ML-r2SCAN+rVV10 gives the h-BN monolayer/Ti3C2Cl2 interface an energy per unit area to separate the interface into unrelaxed slabs of 0.26 J m⁻².
ML-r2SCAN+rVV10 gives the SnSe monolayer/HfSiS interface an energy per unit area to separate the interface into unrelaxed slabs of 0.38 J m⁻².
ML-r2SCAN+rVV10 predicts that the MoS2 monolayer/Ta (110) interface has an energy per unit area to separate the interface into unrelaxed slabs of 2.43 J m⁻².
ML-r2SCAN+rVV10 gives monolayer ZrS3 on Al(110) an energy per unit area to separate the interface into unrelaxed slabs of 1.38 J m⁻².
ML-r2SCAN+rVV10 gives the PdSe2 monolayer/Td-WTe2 interface an energy per unit area to separate the interface into unrelaxed slabs of 0.28 J m⁻².
ML-r2SCAN+rVV10 predicts that the GaTe monolayer/W (110) interface has an energy per unit area to separate the interface into unrelaxed slabs of 1.35 J m⁻².
ML-r2SCAN+rVV10 predicts that the SnS2 monolayer/Ag (100) interface has an energy per unit area to separate the interface into unrelaxed slabs of 0.94 J m⁻².
ML-r2SCAN+rVV10 predicts that the PdSe2 monolayer/Pt (100) interface has an energy per unit area to separate the interface into unrelaxed slabs of 2.27 J m⁻².
ML-r2SCAN+rVV10 gives the Bi2Te3 monolayer/PtTe2 interface an energy per unit area to separate the interface into unrelaxed slabs of 0.28 J m⁻².
ML-r2SCAN+rVV10 predicts that monolayer h-BN on In(001) has an energy per unit area to separate the interface into unrelaxed slabs of 0.28 J m⁻².
ML-r2SCAN+rVV10 predicts that monolayer antimonene on PdBi2 has an energy per unit area to separate the interface into unrelaxed slabs of 0.35 J m⁻².
ML-r2SCAN+rVV10 predicts that the MoSi2N4 monolayer/CuZn (110) interface has an energy per unit area to separate the interface into unrelaxed slabs of 0.36 J m⁻².
ML-r2SCAN+rVV10 predicts that the BiOBr monolayer/Ni (111) interface has an energy per unit area to separate the interface into unrelaxed slabs of 0.53 J m⁻².
ML-r2SCAN+rVV10 gives monolayer BiOCl on Co(10-10) an energy per unit area to separate the interface into unrelaxed slabs of 0.54 J m⁻².
ML-r2SCAN+rVV10 predicts that the GaTe monolayer/Pb (111) interface has an energy per unit area to separate the interface into unrelaxed slabs of 0.33 J m⁻².
ML-r2SCAN+rVV10 gives the ZrS3 monolayer/VS2 interface an energy per unit area to separate the interface into unrelaxed slabs of 0.29 J m⁻².
ML-r2SCAN+rVV10 predicts that the GaS monolayer/TaC (100) interface has an energy per unit area to separate the interface into unrelaxed slabs of 0.70 J m⁻².
ML-r2SCAN+rVV10 predicts that the BiOBr monolayer/Ti3C2Cl2 interface has an energy per unit area to separate the interface into unrelaxed slabs of 0.22 J m⁻².
ML-r2SCAN+rVV10 predicts that the HfSe2 monolayer/VTe2 interface has an energy per unit area to separate the interface into unrelaxed slabs of 0.27 J m⁻².
ML-r2SCAN+rVV10 gives the Sb2Te3 monolayer/Pt3Sn (111) interface an energy per unit area to separate the interface into unrelaxed slabs of 1.30 J m⁻².
ML-r2SCAN+rVV10 gives the GaTe monolayer/Td-MoTe2 interface an energy per unit area to separate the interface into unrelaxed slabs of 0.22 J m⁻².
ML-r2SCAN+rVV10 predicts that the PdS2 monolayer/ZrN (100) interface has an energy per unit area to separate the interface into unrelaxed slabs of 2.77 J m⁻².
ML-r2SCAN+rVV10 gives monolayer SnS on Bi(0001) an energy per unit area to separate the interface into unrelaxed slabs of 0.38 J m⁻².
ML-r2SCAN+rVV10 predicts that the PdSe2 monolayer/TiTe2 interface has an energy per unit area to separate the interface into unrelaxed slabs of 0.27 J m⁻².
ML-r2SCAN+rVV10 predicts that the BiOCl monolayer/ZrSiTe interface has an energy per unit area to separate the interface into unrelaxed slabs of 0.20 J m⁻².
ML-r2SCAN+rVV10 gives the PtSe2 monolayer/Ag (110) interface an energy per unit area to separate the interface into unrelaxed slabs of 0.93 J m⁻².
ML-r2SCAN+rVV10 gives the WSSe monolayer (Se side down)/NiSi2 (111) interface an energy per unit area to separate the interface into unrelaxed slabs of 0.36 J m⁻².
ML-r2SCAN+rVV10 gives monolayer h-BN on Cd(10-10) an energy per unit area to separate the interface into unrelaxed slabs of 0.31 J m⁻².
ML-r2SCAN+rVV10 predicts that the SnSe monolayer/IrO2 (110) interface has an energy per unit area to separate the interface into unrelaxed slabs of 2.49 J m⁻².
ML-r2SCAN+rVV10 gives the WSSe monolayer (S side down)/Os (10-10) interface an energy per unit area to separate the interface into unrelaxed slabs of 1.57 J m⁻².
ML-r2SCAN+rVV10 gives the ZrNCl monolayer/Nb (110) interface an energy per unit area to separate the interface into unrelaxed slabs of 0.78 J m⁻².
ML-r2SCAN+rVV10 predicts that the MoSi2N4 monolayer/Td-WTe2 interface has an energy per unit area to separate the interface into unrelaxed slabs of 0.26 J m⁻².